Properties predicted by machine learning for possibly hypothetical materials (not calculations):

Compound	Space group	Theory	Effective mass of holes [mₑ]
Na2Ba2Pb7(P4O13)2(P2O7)2	P-1, No. 2	ML-r²SCAN	7.7
LiGa5Se8	C2, No. 5	ML-r²SCAN	1.00